compound	symmetry	system	theory	remark	result
AsCa₄	No. 221	-	ML-r²SCAN+rVV10	-	estimated band gap 0.00 eV
TiO2	P42/mnm	Ru on Ti's site	ML-hybrid DFT (HSE06)	further charges may be stable	transition level above valence band (0/-1) 2.17 eV
cubic Ir (111)/fluorite CaF₂ (111) interface	-	-	ML-r²SCAN+rVV10	this method failed a lab check	work of separation 0.57 J/m²
CaY4AgTaBi	Ima2	neutral Bi vacancy, Bi-rich	ML-DFT (PBEsol)	-	formation energy 3.68 eV
RbScBr4	C2/c	-	ML-DFT (r2SCAN)	-	electron effective mass 7.5 m_e
C2H5NO	R3c	(01-12) surface	ML-r²SCAN+rVV10	-	ionization potential 5.76 eV
VN on InAlP2(001)	-	-	ML-DFT (r2SCAN)	-	interface energy 0.74 J/m²
F₇Fr₃Hg₂	No. 139	interstitial Fr (Frᵢ)	ML-hybrid DFT (HSE06)	further charges may be stable	transition level above valence band (+1/0) 2.87 eV
O₇Ta₂Zr	No. 15	300 K	ML-DFT (r2SCAN)	-	isotopically pure lattice thermal conductivity 6.8 W/(m K)
C₁₃H₈BrNO₃S	No. 2	-	ML-hybrid DFT (HSE06)	-	estimated band gap 3.39 eV
BaCuLa₂O₅	No. 140	-	ML-DFT (r2SCAN)	-	static dielectric constant 29.8
AgO₂Rh	No. 166	H interstitial defect (Hᵢ), growth conditions giving the lowest defect formation energy	ML-r²SCAN with HSE06 band edges	further charges may be stable	formation energy with Fermi level in mid gap 1.77 eV